Approximate values from a learned model

formula & theory & remark & estimated Tauc optical gap [eV] \\
\hline
a-Ba$_{0.43}$Si$_{0.32}$P$_{0.25}$O$_{1.7}$ & ML-r2SCAN with HSE06's shift & a learned potential made the glass; this method failed a lab check & 6.34 \\
a-Ge$_{0.18}$As$_{0.26}$Te$_{0.56}$ & ML-r2SCAN with HSE06's shift & a learned potential made the glass; this method failed a lab check & 0.67 \\
amorphous silicon yttrium aluminum oxynitride (Y/(Si+Y+Al) = 0.28, Al/(Si+Y+Al) = 0.18, N/(N+O) = 0.34) & ML-r2SCAN with HSE06's shift & a learned potential made the glass; this method failed a lab check & 4.85 \\
a-Ti$_{0.56}$Ta$_{0.24}$Zn$_{0.2}$O$_{1.92}$ & ML-r2SCAN with HSE06's shift & a learned potential made the glass; this method failed a lab check & 4.16 \\